Surrogate-model predictions (not calculations):

Compound & Symmetry & Functional & Average sound velocity [km s⁻¹] \\
\hline
Fe$_{5}$Se$_{8}$ & F$\bar{4}$3m, cubic & ML-r²SCAN & 1.98 \\
CuZr$_{2}$N & Cmcm, orthorhombic & ML-r²SCAN & 3.64 \\
AlK$_{2}$CsP$_{2}$ & C2, monoclinic & ML-r2SCAN+rVV10 & 2.17 \\
SrEuNi$_{3}$SbPd$_{3}$ & F$\bar{4}$3m, cubic & ML-r²SCAN & 2.18 \\
Cu$_{2}$IrTa & P4mm, tetragonal & ML-r²SCAN & 2.43 \\
Rh$_{2}$Ni$_{4}$FeMn & I4/mmm, tetragonal & ML-r²SCAN & 3.51 \\
InGeS & R$\bar{3}$m, rhombohedral & ML-r2SCAN+rVV10 & 2.45 \\
Mg$_{10}$Si$_{3}$Tc$_{4}$Mo$_{5}$ & P4mm, tetragonal & ML-r²SCAN & 3.82 \\
AlCrLa$_{4}$ & C2/m, monoclinic & ML-r²SCAN & 1.98 \\
CoReB & Pnma, orthorhombic & ML-r²SCAN & 3.77 \\
Ta3N & Pm-3n & ML-r²SCAN & 3.12 \\
HfMg$_{2}$O$_{4}$ & C2/m, monoclinic & ML-r²SCAN & 3.76 \\
Ag$_{4}$SrSb$_{2}$ & I4/mmm, tetragonal & ML-r²SCAN & 1.75 \\
Os$_{4}$Sn$_{13}$Sc$_{2}$Th & I4/mmm, tetragonal & ML-r²SCAN & 2.52 \\
LiMnYSb$_{2}$ & I$\bar{4}$m2, tetragonal & ML-r²SCAN & 2.33 \\
RuPdZnZr$_{3}$ & P4/mmm, tetragonal & ML-r²SCAN & 2.65 \\
Mn$_{2}$Mg$_{2}$Y$_{3}$ & Cmmm, orthorhombic & ML-r²SCAN & 2.84 \\
ZrHfAs$_{2}$Se$_{2}$ & Imm2, orthorhombic & ML-r2SCAN+rVV10 & 3.29 \\
Zn$_{16}$Te$_{4}$Se$_{7}$S$_{4}$O & P4$_{2}$/mmc, tetragonal & ML-r2SCAN+rVV10 & 2.53 \\
Ga$_{2}$NbTaO$_{2}$ & Cmcm, orthorhombic & ML-r²SCAN & 3.30 \\
NiZn$_{3}$ZrHfS$_{7}$ & Cc, monoclinic & ML-r²SCAN & 2.87 \\
YMgSi$_{2}$Ni$_{9}$Se & Cccm, orthorhombic & ML-r²SCAN & 3.47 \\
ReMgN$_{3}$ & Cc, monoclinic & ML-r²SCAN & 2.43 \\
Al$_{4}$CuY$_{2}$O$_{10}$ & P2$_{1}$/c, monoclinic & ML-r²SCAN & 4.98 \\
Sc3SeS3 & P21/m & ML-r2SCAN+rVV10 & 3.96 \\
HfSi2Sn6O12 & Iba2 & ML-r²SCAN & 2.53 \\
NiSc$_{2}$As$_{2}$ & P6$_{3}$mc, hexagonal & ML-r²SCAN & 3.72 \\
NiSb2F12 & C2 & ML-r2SCAN+rVV10 & 2.37 \\
Ca$_{4}$PC$_{2}$ & Cmcm, orthorhombic & ML-r²SCAN & 4.06 \\
WNi4Al5 & P4/mmm & ML-r²SCAN & 3.89 \\
Cs$_{2}$TeCl$_{6}$ & Fm$\bar{3}$m, cubic & ML-r2SCAN+rVV10 & 1.75 \\
Pt$_{12}$NbMnHf$_{2}$ & P6$_{3}$/mmc, hexagonal & ML-r²SCAN & 2.56 \\